Machine-learning estimates, not calculations

Crystal  Symmetry  Case  Theory  Result
cubic In2O3  -  K in place of one In atom paired with interstitial F  ML-predicted HSE06  defect-pair binding energy for K_In(+1) + F_i(0) → K_In–F_i(+1) 1.15 eV
cubic Sc2O3  Ia-3  Be on Sc's site next to F on O's site  ML-predicted HSE06  binding energy for Be_Sc(+1) + F_O(+1) → Be_Sc–F_O(+2) 0.36 eV
wurtzite ZnO  P63mc  one N atom in place of a host O atom with a single Al atom replacing Zn as its nearest neighbour  ML-HSE06  binding energy (positive if they attract) (Fermi level at the conduction band's bottom) 0.85 eV
sapphire (Al2O3)  -  sulfur on the oxygen site paired with an oxygen atom at an interstitial site  estimated HSE06  binding energy of the pair in charge state +4 2.24 eV
rutile GeO2  P42/mnm  single Na interstitial with the N_O substitutional defect as its nearest neighbour  surrogate HSE06  pair binding energy at total charge +6 -1.12 eV
monoclinic HfO2  -  Be on Hf's site next to Lu on Hf's site  ML-HSE06  binding energy in the neutral charge state 1.33 eV
zinc-blende GaAs  -  Al on Ga's site next to Mg on Ga's site  ML-estimated HSE06  binding energy (positive if they attract) (between neutral defects) -0.01 eV
anatase TiO2  -  nearest-neighbour pair of the Ge_Ti substitutional defect and Al occupying one Ti site  ML-HSE06  pair binding energy for a Fermi level at the host's own trapped hole's level 0.24 eV
rock-salt MgO  -  F_O-K_i complex  ML-predicted HSE06  energy released by the reaction F_O(+1) + K_i(+1) + 2 e⁻ → F_O–K_i(0) 0.3 eV
diamond  -  Sn on C's site next to interstitial O  ML-estimated HSE06  energy lowering upon pairing, Sn_C(0) + O_i(0) → Sn_C–O_i(0) 0.55 eV
hexagonal BN  -  nearest-neighbour configuration of the O-on-N substitution and the Ta_B substitutional defect  ML-estimated HSE06  binding energy of the complex formed via O_N(+1) + Ta_B(+2) → O_N–Ta_B(+3) -1.56 eV
alpha-SnO  P4/nmm  As on Sn's site next to Be on Sn's site  ML-estimated HSE06  binding energy (positive if they attract) (As_Sn(+1) + Be_Sn(0) → As_Sn–Be_Sn(+1)) 0.25 eV